Surrogate-model predictions

ML-r2SCAN+rVV10 gives CdS(0001)B [P63mc] with a V(110) [Im-3m] overlayer (remark: this method failed a lab check: work of separation) a W_sep of 3.14 J/m2. ML-r2SCAN+rVV10 gives InGaN2(010) [Pmc21] [wurtzite (10-10)] with a ZnO(0001)A [P63mc] overlayer a W_sep of 2.45 J/m2. ML-r2SCAN+rVV10 predicts that Pt2Ge3(100) [Pnma] with a TiGa3(101) [I4/mmm] overlayer has a W_sep of 2.87 J/m2. ML-r2SCAN+rVV10 gives the Al(001)/Ti-terminated Ti5Si3(10−11) interface (remark: this method has passed no lab check, and failed one on pairs that react) a W_sep of 3.05 J/m2. ML-r2SCAN+rVV10 predicts that CdSe(110) [F-43m] with a TaSb2(001) [C2/m] overlayer (remark: this method failed a lab check: work of separation) has a W_sep of 1.41 J/m2. ML-r2SCAN+rVV10 predicts that Y2Si2O7(010) [C2/m] with a PdTe2(0001) [P-3m1] overlayer (remark: this method failed a lab check: work of separation) has a W_sep of 0.52 J/m2. ML-r2SCAN+rVV10 predicts that GeF2(101) [P212121] with an YNi2(111) [Fd-3m] overlayer (remark: this method failed a lab check: work of separation) has a W_sep of 3.3 J/m2. ML-r2SCAN+rVV10 gives Ba3As14(011) [P21/c] with a PdSi(101) [Pnma] overlayer (remark: this method failed a lab check: work of separation) a W_sep of 0.64 J/m2. ML-r2SCAN+rVV10 gives Ca4As2O(001) [I4/mmm] with a MnPt(001) [P4/mmm] overlayer (remark: this method failed a lab check: work of separation) a W_sep of 1.49 J/m2. ML-r2SCAN+rVV10 predicts that the W(110)/baddeleyite-structured HfO2(111) interface (remark: this method failed a lab check: a work of adhesion's change between two substrates) has a W_sep of 1.96 J/m2. ML-r2SCAN+rVV10 predicts that Fd-3m ZnAl2S4(100) on P21 HfZrO4(001) [ferroelectric hafnia (100)] has a W_sep of 0.95 J/m2. ML-r2SCAN+rVV10 predicts that Cmce CoGe2(111) on P63/mmc Hf(10-11) has a W_sep of 3.77 J/m2. ML-r2SCAN+rVV10 predicts that the Au(001)/Sn-terminated Ti2SnC(0001) interface (remark: this method has passed no lab check, and failed one on pairs that react) has a W_sep of 2.13 J/m2. ML-r2SCAN+rVV10 predicts that TiS3(10-1) [P21/m] with a Tl2O(0001) [R-3m] overlayer has a W_sep of 0.37 J/m2. ML-r2SCAN+rVV10 predicts that P63/mmc Co(0001) on P42/mnm MgF2(110) (remark: this method failed a lab check: work of separation) has a W_sep of 0.6 J/m2. ML-r2SCAN+rVV10 predicts that the Ni(001)/V2O5(001) interface (remark: this method failed a lab check: a work of adhesion's change between two substrates) has a W_sep of 1.34 J/m2. ML-r2SCAN+rVV10 predicts that Zr2Ni(101) [I4/mcm] with a NdGa2(10-12) [P6/mmm] overlayer has a W_sep of 2.89 J/m2. ML-r2SCAN+rVV10 predicts that TlBr(110) [Pm-3m] with a Ca2V2O7(001) [P-1] overlayer has a W_sep of 0.52 J/m2. ML-r2SCAN+rVV10 gives Pt(001) on Mg-ended MgB2(0001) (aluminium diboride structure) (remark: this method has passed no lab check, and failed one on pairs that react) a W_sep of 4.84 J/m2. ML-r2SCAN+rVV10 gives SrCaSi(001) [Pnma] with a LaRh(010) [Cmcm] overlayer (remark: this method failed a lab check: work of separation) a W_sep of 1.2 J/m2. ML-r2SCAN+rVV10 gives CaNb2O4(011) [Pbcm] with a Cu(111) [Fm-3m] overlayer (remark: this method failed a lab check: work of separation) a W_sep of 1.72 J/m2. ML-r2SCAN+rVV10 gives InPS4(100) [I-4] with an YCu5(11-21) [P6/mmm] overlayer (remark: this method failed a lab check: work of separation) a W_sep of 1.68 J/m2. ML-r2SCAN+rVV10 predicts that TiAl3(001) [I4/mmm] with an Ir2Si(100) [Pnma] overlayer has a W_sep of 5.51 J/m2. ML-r2SCAN+rVV10 predicts that Re(0001) [P63/mmc] with a LaBi(100) [Fm-3m] overlayer has a W_sep of 2.26 J/m2. ML-r2SCAN+rVV10 gives K3OI(100) [Pm-3m] with a Pd4Se(001) [P-421c] overlayer (remark: this method failed a lab check: work of separation) a W_sep of 1.76 J/m2. ML-r2SCAN+rVV10 predicts that Ti2GaN(0001) [P63/mmc] with a Co2MnSi(211) [Fm-3m] overlayer has a W_sep of 4.67 J/m2. ML-r2SCAN+rVV10 predicts that InGaO3(11-20) [P63/mmc] with a NbN(10-10) [P-6m2] overlayer (remark: this method failed a lab check: work of separation) has a W_sep of 1.11 J/m2. ML-r2SCAN+rVV10 gives Fm-3m Al(111) on P6222 TaGe2(0001) a W_sep of 2.84 J/m2. ML-r2SCAN+rVV10 predicts that Ir(100) [Fm-3m] with a La2BiO2(101) [I4/mmm] overlayer has a W_sep of 2.72 J/m2. ML-r2SCAN+rVV10 gives V(110) [Im-3m] with an YPt3(111) [Pm-3m] overlayer a W_sep of 4.78 J/m2. ML-r2SCAN+rVV10 gives Ta3B2(100) [P4/mbm] with a ScPt(110) [Pm-3m] overlayer a W_sep of 3.46 J/m2. ML-r2SCAN+rVV10 gives CdSe(11-20) [P63mc] with a CoGa(110) [Pm-3m] overlayer (remark: this method failed a lab check: work of separation) a W_sep of 1.02 J/m2.